ML-r²SCAN with HSE06 band edges gives Pt7Cu on an InP(110) substrate (remark: this method failed a lab check) a p-type barrier height of 0.94 eV.
ML-r²SCAN with HSE06 band edges predicts that TaAl3 on a GaAs(100) substrate (remark: this method failed a lab check) has a p-type barrier height of 0.77 eV.
ML-r²SCAN with HSE06 band edges gives Mo2S3 on a c-BN(110) substrate (remark: this method failed a lab check) a p-type barrier height of 2.88 eV.
ML-r²SCAN with HSE06 band edges predicts that Mo5Si3 on InP(001) (remark: this method failed a lab check) has a p-type barrier height of 0.97 eV.